Estimates for ideal, clean interfaces

Co₂MnSi (110) (Fm3̄m) on a Ba₃SnO (110) (Pm3̄m) substrate; ML-estimated r2SCAN+rVV10; work of separation 1.21 J/m²
LaPd₃ (100) (Pm3̄m) on a PdS (001) (P4₂/m) substrate; ML-estimated r2SCAN+rVV10 (remark: this method failed a lab check: work of separation); work of separation 2.63 J/m²
Au (111) (Fm3̄m) on a MgAl₂Se₄ (0001) (R3̄m) substrate; ML-estimated r2SCAN+rVV10 (remark: this method failed a lab check: work of separation); work of separation 0.44 J/m²
Pt₆Si₅ (001) (P2₁/m) on a Tc (0001) (P6₃/mmc) substrate; ML-estimated r2SCAN+rVV10; work of separation 4.41 J/m²